Crystal & Space group & Functional & States at the Fermi level [per eV per atom] \\
\hline
NbTi$_3$ & Cmcm & ML-DFT-r2SCAN & 0.97 \\
LaNiPtZn & R3m & ML-DFT-r2SCAN & 0.457 \\
Ca$_4$Pt$_2$InGe & R$\bar{3}$m & ML-DFT-r2SCAN & 0.413 \\
SrCaPdPt & Amm2 & ML-DFT-r2SCAN & 0.146 \\